Predictions of a model fitted to DFT for possibly hypothetical materials (not simulated directly):

Calculations on a (001)-oriented ordered GaSb<sub>0.125</sub>As<sub>0.875</sub> surface (C2) with ML-DFT-r2SCAN yield an IP of 5.02 eV.
Calculations on the (01-15) surface of Sc4GeIn3 (R-3m) with ML-r2SCAN+rVV10 yield a vacuum work function of 3.76 eV.
Calculations on GaScS<sub>3</sub> (Immm) with ML-DFT-r2SCAN yield a predicted bandgap energy of 1.42 eV.
Calculations on Al0.625Ga0.375As0.9375P0.0625/In0.125Ga0.875As0.75Sb0.25 on In0.125Al0.875As(001) with ML-HSE06 + spin-orbit coupling (remark: this method failed a lab check) yield an electron barrier from the first layer into the second layer of -0.41 eV.
Calculations on C8H12CdN6O4S2 (P21/c) with ML-DFT-HSE06 yield a predicted bandgap energy of 4.38 eV.
With ML-r2SCAN with HSE06 band edges, we obtain for V3Pd on c-BN(110) (remark: this method failed a lab check) an n-type Schottky barrier height of 3.07 eV.
With ML-DFT-r2SCAN, we obtain for a (11-20)-oriented Mg<sub>3</sub>TeS<sub>6</sub> surface (R-3) an IP of 5.80 eV.
Calculations on Sr5Bi2Se2 (P4/mmm) with ML-r2SCAN and r2SCAN+rVV10 yield a static ε<sub>r</sub> of 17.5.